A fitted model's guesses for possibly hypothetical materials (not first-principles results)

When amorphous Si41La36Al23 oxide is calculated with ML-r2SCAN+rVV10 (remark: a learned potential made the glass), the mean coordination of the cations is 5.2.